Machine-learning estimates, not calculations

When Hf on Mo's site next to Ti on Mo's site in bulk 2H-MoS2 is calculated with ML-HSE06, the binding energy for E_F pinned at the valence band's top is 0.17 eV.
When C at an O site paired with Nb in place of one Zn atom in wurtzite ZnO (P63mc) is calculated with ML-predicted HSE06, the neutral binding energy is 2.11 eV.